ML-r²SCAN predicts that the (22-1) surface plane of ordered Cs0.75Rb0.25PrSe1.5S0.5 (C2/c, monoclinic) (remark: 4f levels left out) has an ionisation energy of 4.51 eV.
ML-r²SCAN predicts that amorphous Si24.7Sr15.1O51.8N8.4 (remark: a learned potential made the glass) has a form. energy of -2.81 eV atom⁻¹.
ML-r²SCAN+rVV10 predicts that amorphous Hf75Te20Zr5 oxide (remark: a learned potential made the glass) has an energy of formation from the elements of -3.18 eV atom⁻¹.
ML-r²SCAN gives the interchange of one Ni atom and one In atom in YNiIn2 (Cmcm, orthorhombic) (charge: 0) a formation energy of a pair of neighbouring anti-site defects of 1.58 eV.
ML-evGW0 predicts that K3CaHAs2O8 (C2/m) has a predicted E_gap of 7.88 eV.
ML-r²SCAN, quasi-harmonic to first order predicts that A15 NiV3 has an average linear CTE at 300 K (r2SCAN) of 7.3 10⁻⁶/K.
ML-r²SCAN predicts that NaUO2(BO3) (Pbcm, orthorhombic) (remark: without LO-TO splitting) has a top zone-centre optical mode of 1376 cm^-1.
ML-r²SCAN predicts that Mg3AuSn2 (Cm) has a K0 of 56 GPa.
ML-r²SCAN gives NaScS2 (R-3m) a hole eff. mass of 0.77 m₀.
ML-r²SCAN with HSE06 band edges gives LaPt5/Si(001), with Ti segregation (remark: this method failed a lab check) an n-type Schottky barrier of 0.58 eV.
ML-r²SCAN with HSE06's shift predicts that amorphous Zr-Y-La-O (cation ratio Zr:Y:La = 58:26:16) (remark: a learned potential made the glass; this method failed a lab check) has a predicted Tauc band gap of 5.22 eV.
ML-r²SCAN gives Be2(BO3)F (Pbca, orthorhombic) an electron band mass of 0.62 m₀.